Surrogate-model predictions

Task: estimate the ML-predicted r2SCAN+rVV10 result for the Hf2Si(001)/Pt(100) interface.
Answer: work of separation 6.88 J m-2

Task: estimate the ML-predicted r2SCAN+rVV10 result for P63mc AlN(10-10) on C2/c CaGa4O7(100).
Answer: work of separation 3.04 J m-2

Task: estimate the ML-predicted r2SCAN+rVV10 result for the NbSb2(10-1)/Au(100) interface.
Answer: work of separation 1.55 J m-2

Q: What does ML-predicted r2SCAN+rVV10 give for Im-3m Na(100) on P-3m1 Ba3MgNb2O9(01-11) (remark: this method failed a lab check: work of separation)?
A: The work of separation is 1.24 J m-2.